# Learned estimates of DFT results for known or invented materials (not calculations)

[ML-r2SCAN meta-GGA] Hf6 In1 Ta1 [Pm-3]: interband part of Im ε(ω) at a photon energy of 0.75 eV = 64
[ML-r2SCAN meta-GGA] Co2 Hf1 Ir2 [I4/mmm]: μ0M = 0.663 T
[ML-r2SCAN meta-GGA] Ca3 Si4 Zn4 [Immm]: hyperbolic bandwidth = 0.326 eV
[ML-HSEsol] Li6RbIn8Br24 [P-1]: estimated minimum vertical gap between the valence and conduction bands = 2.43 eV